# Predictions of a model fitted to DFT (not calculations)

- Ti$_6$GeN (R-3m), (12-32)-oriented surface: ML-r2SCAN meta-GGA surface formation energy 2.17 J m-2
- Au$_2$MgCa$_3$ (Immm), (110)-oriented surface: ML-r2SCAN meta-GGA E$_{vac}$ − E$_F$ 2.90 eV
- La$_2$SiO$_5$ (lanthanum oxyorthosilicate) (C2/c), (10-1)-oriented surface: ML-r2SCAN meta-GGA E$_{vac}$ − E$_{VBM}$ 6.19 eV
- NiRh in contact with amorphous HfSiO$_4$: ML-r2SCAN meta-GGA (remark: a learned potential made the glass; this method failed a lab check) EWF 4.75 eV
- ZnCd$_2$MgSe$_4$ (I-4), Mg-site Al (Al$_{Mg}$), at the allowed chemical potentials that minimize its formation energy: ML-r2SCAN+rVV10 with HSE06 band edges (remark: further charges may be stable) formation energy for E$_F$ in the middle of the band gap -0.56 eV
- Ir12Ni6Cd (Pmm2), (100) surface: an ML model of the study of adsorption in HSE06 (starting from r2SCAN+rVV10's structures) CO adsorption energy (HSE06) -2.13 eV
- Be$_4$CuO$_5$ (Imma): ML-r2SCAN and HSE06 static dielectric constant ε$_0$ 8.3
- BaZr$_{0.75}$Ti$_{0.25}$O$_3$/BaSn$_{0.25}$Ti$_{0.75}$O$_3$ (substrate: KTaO$_3$(001)): an ML model of a dielectric-dependent hybrid + spin-orbit coupling (remark: this method failed a lab check) conduction-band edge of BaSn$_{0.25}$Ti$_{0.75}$O$_3$ above that of BaZr$_{0.75}$Ti$_{0.25}$O$_3$ -0.63 eV
- MoVTe$_2$Cl$_2$ (P3m1): ML-r2SCAN+rVV10 (remark: without LO-TO splitting) top zone-centre optical mode 341 cm-1
- K7LiPb8O12 (P1), (011) surface, from the bulk band edges: ML-r2SCAN meta-GGA E$_{vac}$ − E$_{VBM}$ 3.59 eV
- SnS$_2$ (tin disulfide) (P2$_1$/c), Sn-site Sb (Sb$_{Sn}$): an ML model of the study of a defect (r2SCAN+rVV10, against HSE06's band edges, with one trapped carrier's self-interaction removed) (remark: further charges may be stable) E$_f$(defect) at E$_F$ = (E$_V$ + E$_C$)/2 for the most favorable chemical potentials 0.74 eV
- amorphous Si50Sn32Al18 oxynitride with 45% N: ML-r2SCAN+rVV10 (remark: a learned potential made the glass) energy of formation from the elements -1.77 eV atom⁻¹